Estimated by a model fitted to DFT

monoclinic HfO2 (P21/c), Cu on Hf's site next to interstitial C by estimated HSE06 -> E$_{bind}$ for Cu$_{Hf}^{-3}$ + C$_{i}^{-2}$ ⇌ (Cu$_{Hf}$–C$_{i}$)$^{-5}$ (energy released on pairing) -0.34 eV